# Output of a DFT surrogate for known or invented materials (not simulated directly)

ML-r2SCAN+U run on SrCaNi38O40 (Cmcm) finished: G = 99 GPa